Estimates for ideal, clean interfaces

- AlB2-type YSi2 (10-11) with a Hf5Si3 (10-10) overlayer: ML-estimated r²SCAN+rVV10 interfacial work of separation 2.93 J m⁻²
- SrPd5 (11-21) with a Li (100) overlayer: ML-estimated r²SCAN+rVV10 interfacial work of separation 2.39 J m⁻²
- Pm-3m Ni3Ge(100) on Pm-3n W(100): ML-estimated r²SCAN+rVV10 interfacial work of separation 6.44 J m⁻²
- I41/a SrAu2O4(100) on 4H SiC(10-10): ML-estimated r²SCAN+rVV10 interfacial work of separation 4.27 J m⁻²
- CuAl2 (101) with a MgPd (100) overlayer: ML-estimated r²SCAN+rVV10 interfacial work of separation 3.54 J m⁻²
- HfSi2 (001) with a CoAl (100) overlayer: ML-estimated r²SCAN+rVV10 interfacial work of separation 5.57 J m⁻²
- Im-3m W(110) on P21/c Co2Al9(011): ML-estimated r²SCAN+rVV10 interfacial work of separation 4.27 J m⁻²
- Fd-3m HfMo2(110) on I4/mmm In(101): ML-estimated r²SCAN+rVV10 interfacial work of separation 3.11 J m⁻²
- rhombohedral GeTe (11-20) with a LiPb (11-20) overlayer: ML-estimated r²SCAN+rVV10 (remark: this method failed a lab check: work of separation) interfacial work of separation 0.64 J m⁻²
- Mo2GaC (0001) with a Pd7Se4 (110) overlayer: ML-estimated r²SCAN+rVV10 interfacial work of separation 3.79 J m⁻²
- ZrSiO4 (110) with a BaAgP (10-10) overlayer: ML-estimated r²SCAN+rVV10 interfacial work of separation 0.37 J m⁻²
- P4/mmm MnIr(112) on F-43m SiC(110): ML-estimated r²SCAN+rVV10 (remark: this method failed a lab check: work of separation) interfacial work of separation 3.4 J m⁻²